{"formula": "CdBi3/a-Al2O3 interface", "xc": "ML-r2SCAN meta-GGA", "remark": "a learned potential made the glass; this method failed a lab check", "effective work function [eV]": 4.18}
{"formula": "Ba3Hf/a-Al2O3 interface, interfacial oxygen 2 nm⁻²", "xc": "ML-r2SCAN meta-GGA", "remark": "a learned potential made the glass; this method failed a lab check", "effective work function [eV]": 3.13}
{"formula": "W3Ta/a-SiO2 interface", "xc": "ML-r2SCAN meta-GGA", "remark": "a learned potential made the glass; this method failed a lab check", "effective work function [eV]": 4.11}
{"formula": "BePt on amorphous HfO2", "xc": "ML-r2SCAN meta-GGA", "remark": "a learned potential made the glass; this method failed a lab check", "effective work function [eV]": 4.11}
{"formula": "crystalline MnTc/a-SiO2 interface", "xc": "ML-r2SCAN meta-GGA", "remark": "a learned potential made the glass; this method failed a lab check", "effective work function [eV]": 4.32}
{"formula": "TiN/a-Al2O3 interface", "xc": "ML-r2SCAN meta-GGA", "remark": "a learned potential made the glass; this method failed a lab check", "effective work function [eV]": 3.43}
{"formula": "AgZn/a-ZrO2 interface", "xc": "ML-r2SCAN meta-GGA", "remark": "a learned potential made the glass; this method failed a lab check", "effective work function [eV]": 3.92}
{"formula": "NiTa/a-Al2O3 interface, interfacial oxygen 4.5 nm⁻²", "xc": "ML-r2SCAN meta-GGA", "remark": "a learned potential made the glass; this method failed a lab check", "effective work function [eV]": 4.34}
{"formula": "CoCr/a-HfSiO4 interface", "xc": "ML-r2SCAN meta-GGA", "remark": "a learned potential made the glass; this method failed a lab check", "effective work function [eV]": 4.33}
{"formula": "crystalline Nb3Pt/a-Al2O3 interface, interfacial oxygen 7 nm⁻²", "xc": "ML-r2SCAN meta-GGA", "remark": "a learned potential made the glass; this method failed a lab check", "effective work function [eV]": 4.41}
{"formula": "crystalline NbZrN2/a-SiO2 interface", "xc": "ML-r2SCAN meta-GGA", "remark": "a learned potential made the glass; this method failed a lab check", "effective work function [eV]": 3.89}
{"formula": "crystalline IrBe/a-ZrO2 interface", "xc": "ML-r2SCAN meta-GGA", "remark": "a learned potential made the glass; this method failed a lab check", "effective work function [eV]": 4.37}
{"formula": "crystalline W3TiN4/a-HfO2 interface", "xc": "ML-r2SCAN meta-GGA", "remark": "a learned potential made the glass; this method failed a lab check", "effective work function [eV]": 4.21}
{"formula": "CrMn on amorphous HfSiO4", "xc": "ML-r2SCAN meta-GGA", "remark": "a learned potential made the glass; this method failed a lab check", "effective work function [eV]": 4.29}
{"formula": "Tl on amorphous Al2O3 with 4.5 O/nm² between them", "xc": "ML-r2SCAN meta-GGA", "remark": "a learned potential made the glass; this method failed a lab check", "effective work function [eV]": 4.83}
{"formula": "crystalline PtN/a-Al2O3 interface", "xc": "ML-r2SCAN meta-GGA", "remark": "a learned potential made the glass; this method failed a lab check", "effective work function [eV]": 4.92}
{"formula": "Os on amorphous HfSiO4", "xc": "ML-r2SCAN meta-GGA", "remark": "a learned potential made the glass; this method failed a lab check", "effective work function [eV]": 4.71}
{"formula": "crystalline W3Ir/a-HfO2 interface, interfacial oxygen 2 nm⁻²", "xc": "ML-r2SCAN meta-GGA", "remark": "a learned potential made the glass; this method failed a lab check", "effective work function [eV]": 4.33}
{"formula": "Ni3Au/a-ZrO2 interface, interfacial oxygen 2 nm⁻²", "xc": "ML-r2SCAN meta-GGA", "remark": "a learned potential made the glass; this method failed a lab check", "effective work function [eV]": 4.76}
{"formula": "GaNb/a-Al2O3 interface", "xc": "ML-r2SCAN meta-GGA", "remark": "a learned potential made the glass; this method failed a lab check", "effective work function [eV]": 4.17}
{"formula": "Ru3Sr on amorphous ZrO2 with 7 O/nm² between them", "xc": "ML-r2SCAN meta-GGA", "remark": "a learned potential made the glass; this method failed a lab check", "effective work function [eV]": 3.74}
{"formula": "HfSb/a-Al2O3 interface, interfacial oxygen 2 nm⁻²", "xc": "ML-r2SCAN meta-GGA", "remark": "a learned potential made the glass; this method failed a lab check", "effective work function [eV]": 3.94}
{"formula": "AgCa/a-Al2O3 interface, interfacial oxygen 2 nm⁻²", "xc": "ML-r2SCAN meta-GGA", "remark": "a learned potential made the glass; this method failed a lab check", "effective work function [eV]": 3.35}
{"formula": "Cr3Ir/a-HfSiO4 interface, interfacial oxygen 4.5 nm⁻²", "xc": "ML-r2SCAN meta-GGA", "remark": "a learned potential made the glass; this method failed a lab check", "effective work function [eV]": 4.91}
{"formula": "Ru3Pt/a-ZrO2 interface, interfacial oxygen 2 nm⁻²", "xc": "ML-r2SCAN meta-GGA", "remark": "a learned potential made the glass; this method failed a lab check", "effective work function [eV]": 4.86}
{"formula": "largely disordered BeRh/a-SiO2 interface", "xc": "ML-r2SCAN meta-GGA", "remark": "a learned potential made the glass; this method failed a lab check", "effective work function [eV]": 4.33}
{"formula": "largely disordered Al3W/a-ZrO2 interface", "xc": "ML-r2SCAN meta-GGA", "remark": "a learned potential made the glass; this method failed a lab check", "effective work function [eV]": 3.67}
{"formula": "crystalline Bi3TaC4 on amorphous ZrO2 with 4.5 O/nm² between them", "xc": "ML-r2SCAN meta-GGA", "remark": "a learned potential made the glass; this method failed a lab check", "effective work function [eV]": 4.13}
{"formula": "NiSc/a-SiO2 interface", "xc": "ML-r2SCAN meta-GGA", "remark": "a learned potential made the glass; this method failed a lab check", "effective work function [eV]": 3.36}
{"formula": "LaTa/a-SiO2 interface", "xc": "ML-r2SCAN meta-GGA", "remark": "a learned potential made the glass; this method failed a lab check", "effective work function [eV]": 3.10}
{"formula": "crystalline Rh3Al/a-HfO2 interface", "xc": "ML-r2SCAN meta-GGA", "remark": "a learned potential made the glass; this method failed a lab check", "effective work function [eV]": 4.58}
{"formula": "largely disordered Hf3Cu/a-Al2O3 interface", "xc": "ML-r2SCAN meta-GGA", "remark": "a learned potential made the glass; this method failed a lab check", "effective work function [eV]": 3.66}